- Ca(111)–Al2O3(01−12) (corundum type) interface: ML-r2SCAN+rVV10 with HSE06 band edges electron barrier 2.9 eV
- C2Na5N4O3PBa [P-1]: ML-r2SCAN+rVV10 predicted band gap 4.1 eV